Surrogate-model predictions

According to estimated r2SCAN+rVV10, orthorhombic ZrPtGe(101)/L12 ThRh3(111) has a work of interfacial separation of 3.64 J/m2.
At the estimated r2SCAN+rVV10 level, tetragonal bismuth oxytelluride (101)/zircon-type zirconium silicate (100) shows a work of interfacial separation of 0.53 J/m2.